A fitted model's guesses for known or invented materials (not calculations).

crystal, space group, system, functional, remark, result
monoclinic Zn₃Si₄, #12, -, ML-r2SCAN meta-GGA, -, plasma frequency ω_p 4.99 eV
Cu2GaAlTe4, I-4, Ca on Ga's site, ML-r2SCAN+rVV10 with HSE06 band edges, further charges may be stable, charge-state transition level (0/-) referenced to the VBM 0.02 eV
Nd2(SeO4)3, R-3c, -, ML-r2SCAN meta-GGA, -, shear modulus 14.0 GPa
SrAlGeH, P3m1, -, ML-r2SCAN meta-GGA, -, m_h 0.41 m₀
cubic ScTa₃C₄, #221, -, ML-r2SCAN meta-GGA, -, incompressibility 298 GPa
tetragonal Ti₂N(110)/monoclinic HgCdO₂(100) junction, -, -, ML-r2SCAN+rVV10, this method failed a lab check, work of separation 5.25 J/m^2
amorphous Fe₀.₈₄Co₀.₀₈B₀.₀₈, -, -, ML-r2SCAN meta-GGA, a learned potential made the glass, formation energy relative to the pure elements 0.09 eV atom⁻¹
amorphous In₀.₆₆Si₀.₂Sc₀.₁₄O₁.₆, -, -, ML-r2SCAN meta-GGA, a learned potential made the glass, estimated band gap (tail states included) 2.98 eV
monoclinic Ba₇W₄O₁₉, #12, Ru_W, "an ML model of the study of a defect (r2SCAN, against HSE06's band edges)", further charges may be stable, defect formation energy at mid-gap under the most favorable growth conditions 0.59 eV
trigonal Ho₈BAsS₆, #164, (0001) facet, ML-r2SCAN meta-GGA, -, surface energy σ 1.32 J/m^2
AgCN4H4, P-1, (01-1) surface, an ML model of the study of adsorption in HSE06+D4 (starting from r2SCAN's structures), -, energy of adsorption of sulfur from D4-corrected HSE06 0.46 eV
trigonal BaBi₂O₆, #162, (0001) facet, ML-r2SCAN meta-GGA, -, E_vac − E_VBM 5.22 eV